Properties predicted by machine learning for real and hypothetical materials (not simulated directly).

Formula & Space group & Functional & Electron-phonon resistivity at 300 K [μΩ-cm] \\
\hline
KBa$_{3}$Ta$_{2}$Ni$_{10}$As$_{2}$ & Pmmm, #47 & ML-r²SCAN & 51 \\